Machine-learning estimates, not calculations

Q: What does ML-estimated DFT-HSE06 give for the Sb_Ga–Ga_i center in wurtzite GaN (space group P6_3mc) (remark: shallow levels aren't counted)?
A: The transition level above valence band (+5/+3) is 1.13 eV.

Task: estimate the ML-estimated DFT-HSE06 result for the Ge_Zr–Ni_i center in monoclinic ZrO2 (remark: shallow levels aren't counted).
Answer: transition level above valence band (+1/0) 2.99 eV

Task: estimate the ML-estimated DFT-HSE06 result for the Ge_Al–Co_i center in w-AlN (remark: shallow levels aren't counted).
Answer: transition level above valence band (+1/0) 3.79 eV

Q: What does estimated DFT-HSE06 give for the Nb_La–P_Al center in rhombohedral perovskite AlLaO3 (remark: shallow levels aren't counted)?
A: The transition level above valence band (+4/+3) is 2.92 eV.

Task: estimate the estimated DFT-HSE06 result for the Na_i–Si_i center in α-quartz SiO2 (remark: shallow levels aren't counted).
Answer: transition level above valence band (+3/+1) 3.28 eV

Task: estimate the surrogate DFT-HSE06 result for the Cl_C–Na_i center in 4H-SiC (space group P6_3mc) (remark: shallow levels aren't counted).
Answer: transition level above valence band (0/-1) 3.13 eV

Task: estimate the ML-DFT-HSE06 result for Mg on Sc's site next to interstitial Mn in cubic Sc2O3 (space group Ia-3) (remark: shallow levels aren't counted).
Answer: transition level above valence band (-1/-2) 5.41 eV

Q: What does ML-predicted DFT-HSE06 give for the La_Sn–Cr_i center in tetragonal SnO (remark: shallow levels aren't counted)?
A: The transition level above valence band (+2/+1) is 0.17 eV.